README: all listed values are machine-learned estimates of what the stated method would give and should not be cited as calculations or measurements. Some random noise has been added.

Evaluating the relaxed work of separation for Os(0001)/Ga2O3(100) (β-gallia structure) with Al at a dose of 2.8e14 cm^-2 between film and substrate (remark: not checked against measurements) with ML-r2SCAN gives 1.0 J/m2.
Checked the ML-r2SCAN+rVV10 interfacial work of separation for the Ir(111)-on-KCl(001) (rock salt structure) interface carrying 1.0e15 atoms/cm² of H (remark: this method failed a lab check: a work of adhesion's change between two substrates) and got 0.6 J/m2.
Modelling a layer of Pt(111) on a substrate of LaInO3(001) (orthorhombic perovskite structure) with S at an areal density of 9.2 nm^-2 sandwiched between them (remark: not checked against measurements) with ML-r2SCAN, one finds that the work of separation (relaxed, with the impurity staying on whichever surface gives the lower energy) is 0.3 J/m².
According to ML-r2SCAN+rVV10, the impurity-modified work of separation for the Sn(100)/VC(001) (rock salt structure) interface with 1.0e15 atoms/cm² of F (remark: this method has passed no lab check, and failed one on pairs that react) equals 1.1 J/m2.
For Cu3Au(111) deposited over 2.3 C atoms per square nanometre on rock salt-type MgO(001) (remark: this method failed a lab check: a work of adhesion's change between two substrates), the work of separation (relaxed, with the impurity staying on whichever surface gives the lower energy) at the ML-r2SCAN+rVV10 level of theory is 0.8 J/m2.
Estimated impurity-modified work of separation for the Au(001)/rock salt-type NaF(001) stack with H at 5.7 atoms per nm² between the layers (remark: this method failed a lab check: a work of adhesion's change between two substrates) (ML-r2SCAN+rVV10): 0.5 J/m2.
This section concerns Ir(111) on rutile-type RuO2(101) with an amount of H equivalent to 0.73 ML where the two meet (remark: this method has passed no lab check, and failed one on pairs that react), whose work of separation in ML-r2SCAN+rVV10 is about 1.6 J/m².
The entry for the interface between In(101) and lithium niobate-type LiNbO3(11-20) containing 1/4 ML of F (remark: this method failed a lab check: a work of adhesion's change between two substrates) records the ML-r2SCAN+rVV10 work of adhesion (energy per area to part the interface into relaxed surfaces, leaving the impurity where the energy is lower) as 0.94 J/m².
